Calculated results with some random noise added

| Crystal | Space group | Case | Theory | Remark | Result |
|---|---|---|---|---|---|
| β-Ga2O3 | C2/m | Li on Ga's site next to Li on Ga's site | approximate HSE | the host may rearrange around Li_Ga–Li_Ga(+1) | association energy (positive means attraction) for Li_Ga^{0} + Li_Ga^{+1} -> (Li_Ga-Li_Ga)^{+1} 2.14 eV |
| HfZrO4 | Pc | Ga on Hf's site next to W on Hf's site, an ordered alloy | approximate HSE | a level of Ga_Hf–W_Hf may be missing | association energy (positive means attraction) for Ga_Hf^{-1} + W_Hf^{+2} -> (Ga_Hf-W_Hf)^{+1} 0.68 eV |
| low quartz (SiO2) | - | pair made of a vacancy on the silicon sublattice and a hydrogen interstitial defect | approximate HSE | v_Si–H_i(-3) may not be converged | (-3/-2) triple acceptor level above the valence band 4.94 eV |
| sinoite (Si2N2O) | - | pair made of aluminum at the silicon position and antisite nitrogen on the oxygen sublattice | approximate HSE | - | acceptor ionization energy (-1/0) 1.58 eV |
| wurtzite GaN | - | pair made of arsenic at the nitrogen position and a vacancy on the gallium sublattice | approximate HSE | As_N–v_Ga can rearrange into a lower defect | association energy (positive means attraction) for As_N^{0} + V_Ga^{-3} -> (As_N-V_Ga)^{-3} 1.93 eV |
| baddeleyite (ZrO2) | - | pair made of chlorine at the oxygen position and hafnium at the zirconium position | approximate HSE | - | association energy (positive means attraction) for neutral defects -0.32 eV |
| zinc-blende AlAs | - | diffusion of the N_As-V_As complex, 1+ charge state | approximate r²SCAN | - | 3D migration barrier 2.63 eV |
| bulk 2H-WS2 | - | phosphorus diffusing interstitially, 1- charge state | approximate HSE | - | migration energy for two-dimensional diffusion in the (0 0 1) plane 2.64 eV |
| cubic Y2O3 | Ia-3 | F on O's site next to Ge on Y's site | approximate HSE | - | association energy (positive means attraction) for Fermi level at the host's own trapped hole's level 0.5 eV |
| wurtzite AlN | P63mc | vacancy of Al next to interstitial H | approximate HSE | v_Al can rearrange into a lower defect | association energy (positive means attraction) for neutral defects 5.27 eV |
| rutile TiO2 | - | nitrogen diffusing interstitially, 3+ charge state | approximate r²SCAN | - | 3D migration barrier 1.4 eV |
| monoclinic HfO2 | - | pair made of tantalum at the hafnium position and a hydrogen interstitial defect | approximate HSE | - | association energy (positive means attraction) for Ta_Hf^{0} + H_i^{-1} -> (Ta_Hf-H_i)^{-1} 0.1 eV |
| 4H-SiC | P6_3mc | pair made of antisite silicon on the carbon sublattice and titanium at the silicon position | approximate HSE | - | (+1/+3) transition level below the conduction band 2.87 eV |
| zinc-blende InP | - | pair made of selenium at the phosphorus position and a hydrogen interstitial defect | approximate HSE | - | association energy (positive means attraction) for Se_P^{+1} + H_i^{+1} -> (Se_P-H_i)^{+2} -0.68 eV |
| C | Fd-3m | As on C's site next to P on C's site | approximate HSE | As_C–P_C(0) has rearranged away from the named sites; the host may rearrange around As_C–P_C(0) | association energy (positive means attraction) for As_C^{0} + P_C^{0} -> (As_C-P_C)^{0} 1.83 eV |
| hexagonal La2O3 | P-3m1 | Hf on La's site next to Si on La's site | approximate HSE | the host may rearrange around Hf_La–Si_La(+4); the host may rearrange around Hf_La–Si_La(+5) | (+4/+5) transition level above the valence band 0.66 eV |
| diamond cubic Si | Fd-3m | Pt on Si's site next to interstitial F | approximate HSE | - | acceptor ionization energy (-1/0) 0.64 eV |
| HfSiO4 | I4_1/amd | pair made of nitrogen at the oxygen position and a vacancy on the oxygen sublattice | approximate HSE | the host may rearrange around N_O–v_O(+6); N_O–v_O(+6) may not be converged | association energy (positive means attraction) for N_O^{+4} + V_O^{+2} -> (N_O-V_O)^{+6} -1.72 eV |
| CaF2 | Fm-3m | P migration by the interstitial mechanism, fluorite-type, charge -1 | approximate r²SCAN | - | migration energy for two-dimensional diffusion in the (1 1 1) plane 0.41 eV |
| Ge | Fd-3m | B migration by the vacancy mechanism, diamond-cubic, on Ge's site, paired with a vacancy of Ge, charge -1 | approximate HSE | At the lowest form or the saddle a carrier is only weakly bound, and spreads over much of the supercell | 3D migration barrier 1.96 eV |
| ZrSiO4 | I41/amd | vacancy of O next to interstitial H | approximate HSE | - | association energy (positive means attraction) for V_O^{-1} + H_i^{-1} -> (V_O-H_i)^{-2} 1.09 eV |
| zinc-blende GaAs | - | bromine diffusing interstitially, 1- charge state | approximate HSE | - | 3D migration barrier 1.16 eV |
| antiferrodistortive SrTiO3 | - | pair made of fluorine at the oxygen position and niobium at the titanium position | approximate HSE | sensitive to the host's soft mode; the perfect host can distort, which the reference lacks | association energy (positive means attraction) for neutral defects -0.82 eV |
| zinc-blende BN | - | bromine diffusing interstitially, 1- charge state | approximate r²SCAN | - | 3D migration barrier 4.43 eV |
| molybdenite (MoS2) | P6_3/mmc | pair made of chlorine at the sulfur position and tungsten at the molybdenum position | approximate HSE | - | association energy (positive means attraction) for Fermi level at the conduction band minimum 0.1 eV |
| α-quartz GeO2 | P3_121 | pair made of phosphorus at the germanium position and a vacancy on the germanium sublattice | approximate HSE | the host may rearrange around P_Ge–v_Ge(0); P_Ge–v_Ge can rearrange into a lower defect; v_Ge can rearrange into a lower defect | association energy (positive means attraction) for neutral defects 3.97 eV |
| B1 MgO | - | oxygen divacancy | approximate HSE | - | (+2/+3) triple donor level above the valence band 2.3 eV |
| wurtzite ZnO | P6_3mc | pair made of nitrogen at the oxygen position and a hydrogen interstitial defect | approximate HSE | N_O–H_i(+4) may not be converged | (+1/+4) transition level above the valence band 0.16 eV |
| corundum Al2O3 | - | vanadium diffusing interstitially, 2+ charge state, unpaired electrons: 3 | approximate r²SCAN | - | migration barrier E_m in the [0 0 1] direction 3.15 eV |